# Values estimated by a neural network for possibly hypothetical materials (not simulated directly)

Nb(110)/1L-WSi₂N₄ junction | ML-r2SCAN+rVV10 | unrelaxed work of separation 0.46 J/m²
monolayer ZrSe2 on 1T-TaSe2 | ML-r2SCAN+rVV10 | unrelaxed work of separation 0.27 J/m²
Sn(101)/1L-WSSe (Se side down) junction | ML-r2SCAN+rVV10 | unrelaxed work of separation 0.36 J/m²
monolayer WSi2N4 on IrTe2 | ML-r2SCAN+rVV10 | unrelaxed work of separation 0.29 J/m²
PtTe/1L-GeS junction | ML-r2SCAN+rVV10 | unrelaxed work of separation 0.35 J/m²
PdBi₂/1L-MoSe₂ junction | ML-r2SCAN+rVV10 | unrelaxed work of separation 0.36 J/m²
Rh(110)/1L-MoS₂ junction | ML-r2SCAN+rVV10 | unrelaxed work of separation 1.90 J/m²
Co(0001)/1L-h-BN junction | ML-r2SCAN+rVV10 | unrelaxed work of separation 0.86 J/m²
monolayer MoSi2N4 on Ni(111) | ML-r2SCAN+rVV10 | unrelaxed work of separation 0.52 J/m²
Cd(0001)/1L-MoSSe (S side down) junction | ML-r2SCAN+rVV10 | unrelaxed work of separation 0.51 J/m²
Ir(100)/1L-WS₂ junction | ML-r2SCAN+rVV10 | unrelaxed work of separation 1.66 J/m²
Cu(111)/1L-WSi₂N₄ junction | ML-r2SCAN+rVV10 | unrelaxed work of separation 0.45 J/m²
Ti₃C₂Cl₂/1L-WSSe (Se side down) junction | ML-r2SCAN+rVV10 | unrelaxed work of separation 0.29 J/m²
Cu₃Au(111)/1L-ZrNCl junction | ML-r2SCAN+rVV10 | unrelaxed work of separation 0.35 J/m²
monolayer α-In2Se3 (octahedral In down) on W(100) | ML-r2SCAN+rVV10 | unrelaxed work of separation 5.52 J/m²
IrO₂(110)/1L-GeS junction | ML-r2SCAN+rVV10 | unrelaxed work of separation 2.77 J/m²